According to ML-r²SCAN+U, BiNi₃O₈TiZn₃ [Pm3̄n] has an Im(ε) at 633 nm of 1.9.